formula & symmetry & functional & result \\
\hline
Co (0001)/SrF2 (111) (fluorite structure) & - & ML-r²SCAN+rVV10 with HSE06 band edges & electron barrier 3.45 eV \\
Zn2AlCa6C18 & No. 164 & ML-r2SCAN & resistivity at 300 K 13.5 μΩ cm \\